Approximate values from a learned model for known or invented materials.

MgTa3S6 (P63/mcm) by ML-r2SCAN -> product of resistivity and electron mean free path along the most favourable axis 24.0 ×10⁻¹⁶ Ω m²
Cr2 N1 Sb1 (#59) by ML-r2SCAN -> product of resistivity and electron mean free path along the most favourable axis 25.4 ×10⁻¹⁶ Ω m²